monoclinic SrBe6ON4 [C2/c], F on the O site, in the growth that favours it most by ML-r2SCAN with HSE06 band edges (remark: further charges may be stable) => energy of defect formation with the Fermi level at the gap centre 0.23 eV
monoclinic indium(III) selenide [Cc], Mn on the In site, in the growth that favours it most by ML-r2SCAN with HSE06 band edges (remark: further charges may be stable) => energy of defect formation with the Fermi level at the gap centre 0.39 eV
cubic lithium oxide [Fm-3m], vanadium on the Li site, in the growth that favours it most by ML-r2SCAN with HSE06 band edges (remark: further charges may be stable) => energy of defect formation with the Fermi level at the gap centre 2.21 eV
tetragonal ordered Sn0.25Ge0.5Si0.25 [I-42d], H at an interstitial site by an ML model of the study of a defect (r2SCAN, against HSE06's band edges) (remark: further charges may be stable) => mid-gap defect formation energy in the most favourable chemical-potential limit 1.88 eV
hexagonal europium monoxide [P6_3mc], F on the O site, in the growth that favours it most by ML-r2SCAN with HSE06 band edges (remark: further charges may be stable) => energy of defect formation with the Fermi level at the gap centre 0.39 eV
cubic ordered In1.5Ga0.5O3 [Ia-3], H at an interstitial site by an ML model of the study of a defect (r2SCAN, against HSE06's band edges) (remark: further charges may be stable) => mid-gap defect formation energy in the most favourable chemical-potential limit -0.36 eV
trigonal SrGeTeO6 [P312], Te-site vacancy, in the growth that favours it most by ML-r2SCAN with HSE06 band edges (remark: further charges may be stable) => energy of defect formation with the Fermi level at the gap centre 8.45 eV
PbSe2 [Pa-3], Hg on Se's site, in the growth that favours it most by ML-r2SCAN+rVV10 with HSE06 band edges (remark: further charges may be stable) => energy of defect formation with the Fermi level at the gap centre 0.58 eV
cubic Ba2ScTaO6 [Fm-3m], S at an interstitial site, in the growth that favours it most by ML-r2SCAN with HSE06 band edges (remark: further charges may be stable) => energy of defect formation with the Fermi level at the gap centre 5.26 eV
Ca3AlAs3 [Cmce], interstitial As, in the growth that favours it most by ML-r2SCAN+rVV10 with HSE06 band edges (remark: further charges may be stable) => energy of defect formation with the Fermi level at the gap centre 1.97 eV
Ga4SnO8 [C2/m], interstitial Sn, in the growth that favours it most by ML-r2SCAN with HSE06 band edges (remark: further charges may be stable) => energy of defect formation with the Fermi level at the gap centre 0.03 eV
rhombohedral Si3Ir2Se3 [R-3], In at an interstitial site by an ML model of the study of a defect (r2SCAN, against HSE06's band edges) (remark: further charges may be stable) => mid-gap defect formation energy in the most favourable chemical-potential limit 3.37 eV
rhombohedral PtGe23N32 [R-3m], H at an interstitial site, in the growth that favours it most by ML-r2SCAN with HSE06 band edges (remark: further charges may be stable) => energy of defect formation with the Fermi level at the gap centre 1.09 eV
hexagonal CsCuTe [P6_3/mmc], Te antisite on the Cu site, in the growth that favours it most by ML-r2SCAN+rVV10 with HSE06 band edges (remark: further charges may be stable) => energy of defect formation with the Fermi level at the gap centre 1.59 eV
triclinic C16H17ClN4OS [P-1], C self-interstitial, in the growth that favours it most by ML-r2SCAN with HSE06 band edges (remark: further charges may be stable) => energy of defect formation with the Fermi level at the gap centre 2.98 eV
MgZn2Se3 [Imm2], Mg vacancy, in the growth that favours it most by ML-r2SCAN+rVV10 with HSE06 band edges (remark: further charges may be stable) => energy of defect formation with the Fermi level at the gap centre 1.35 eV
monoclinic Sr5P8 [C2/m], Ge on the P site, in the growth that favours it most by ML-r2SCAN+rVV10 with HSE06 band edges (remark: further charges may be stable) => energy of defect formation with the Fermi level at the gap centre 0.21 eV
tetragonal SrAl2SiN4 [I-42m], Tb on the Sr site, in the growth that favours it most by ML-r2SCAN with HSE06 band edges (remark: further charges may be stable) => energy of defect formation with the Fermi level at the gap centre -0.29 eV
rhombohedral La2Mg2Te5 [R-3m], Zr on the La site by an ML model of the study of a defect (r2SCAN, against HSE06's band edges, with one trapped carrier's self-interaction removed) (remark: further charges may be stable) => mid-gap defect formation energy in the most favourable chemical-potential limit 0.52 eV
KAgTe [Pnma], interstitial H, in the growth that favours it most by ML-r2SCAN+rVV10 with HSE06 band edges (remark: further charges may be stable) => energy of defect formation with the Fermi level at the gap centre 1.76 eV
orthorhombic distrontium germanide [Pnma], Ru on the Sr site, in the growth that favours it most by ML-r2SCAN with HSE06 band edges (remark: further charges may be stable) => energy of defect formation with the Fermi level at the gap centre 2.64 eV
monoclinic C4H8B8N2 [C2/c], N self-interstitial, in the growth that favours it most by ML-r2SCAN with HSE06 band edges (remark: further charges may be stable) => energy of defect formation with the Fermi level at the gap centre 3.52 eV
monoclinic AgBi2Se3Cl [P2_1/m], Ag-site vacancy, in the growth that favours it most by ML-r2SCAN+rVV10 with HSE06 band edges (remark: further charges may be stable) => energy of defect formation with the Fermi level at the gap centre 0.20 eV